Surrogate-model predictions for possibly hypothetical materials (not first-principles results)

[ML-r2SCAN+rVV10 and r2SCAN] tetragonal RbInCTe4 in I-4, No. 82: piezoelectric coefficient d_33 maximized over crystal orientation = 8 pC/N
[ML-r2SCAN and HSE06] tetragonal La3FeScS7 in I-4, No. 82: piezoelectric coefficient d_33 maximized over crystal orientation = 25 pC/N
[ML-r2SCAN+U and HSE06] MgNi3NbO8 in Pmm2: piezoelectric coefficient d_33 maximized over crystal orientation = 5 pC/N
[ML-r²SCAN] rhombohedral RbCd(NO2)3 in R3, No. 146: piezoelectric coefficient d_33 maximized over crystal orientation = 6 pC/N
[ML-r2SCAN+rVV10 and r2SCAN] MgBeTe2 in Pmn21: piezoelectric coefficient d_33 maximized over crystal orientation = 2 pC/N
[ML-r²SCAN] tetragonal Mg2CdGe2S5 in I-4m2, No. 119: piezoelectric coefficient d_33 maximized over crystal orientation = 9 pC/N
[ML-r²SCAN] monoclinic Ca3Ge10Pb2O27 in Cc, No. 9: piezoelectric coefficient d_33 maximized over crystal orientation = 3 pC/N
[ML-r2SCAN+rVV10 and r2SCAN] rhombohedral TlSnF3 in R3m, No. 160: piezoelectric coefficient d_33 maximized over crystal orientation = 55 pC/N